Task: estimate the ML-r2SCAN+rVV10 result for La6P5S in C2/m, #12.
Answer: bulk elastic modulus 79 GPa

Q: What does ML-r2SCAN with HSE06 band edges give for a Cu_Zn center in ZnMg2Se2S in Cmc21, #36 (remark: further charges may be stable)?
A: The acceptor ionization energy (-1/0) is 1.69 eV.

Q: What does ML-HSE06 give for a Sr_Cs center in Cs2AsS5 in P-1, #2 (remark: further charges may be stable)?
A: The (0/+1) charge transition level above the VBM is 1.90 eV.

Q: What does an ML model of a dielectric-dependent hybrid+SOC give for BaHf0.25Ti0.75O3/NaSbO3 on BaZr0.75Sn0.25O3(001) (remark: this method failed a lab check)?
A: The conduction-band edge of the second layer above that of the first layer is -1.43 eV.

Q: What does ML-r2SCAN give for amorphous Si–Mg–O–N (28.3 at.% Si, 10 at.% Mg, 51.8 at.% O and 9.9 at.% N) (remark: a learned potential made the glass)?
A: The ΔEf is -2.57 eV per atom.

Q: What does ML-r2SCAN give for HfPt3La2 in R-3m, #166?
A: The shear modulus of elasticity is 39.6 GPa.

Q: What does ML-r2SCAN give for a TaNi2 contact on In2AsP (110)?
A: The interfacial energy σ is 0.82 J m⁻².

Q: What does ML-r2SCAN give for AlZnCu2 in Imm2, #44?
A: The formation enthalpy is -0.15 eV per atom.

Q: What does ML-r2SCAN give for Te in Pd at 500 K?
A: The free energy of grain boundary segregation is -0.55 eV.

Task: estimate the ML-r2SCAN result for an AgLuY3Na3Se4S4(010) slab in P-1, #2 (from the bulk band edges).
Answer: ionization potential (IP) 4.82 eV

Q: What does ML-HSE06, on the structure from r2SCAN+U give for LiMnF3 in P-3c1?
A: The optical dielectric constant is 2.17.

Q: What does ML-r2SCAN+rVV10 give for a ZrIr3 (110) [Pm-3m]/Ge4As2Te7 (0001) [R-3m] stack (remark: this method failed a lab check)?
A: The separation work is 2.83 J m⁻².